Learned estimates of DFT results for real and hypothetical materials.

interface between TiAl(101) and Pd2Si(10−11)
functional: ML-r2SCAN+rVV10
remark: this method failed a lab check
work of separation: 3.15 J/m²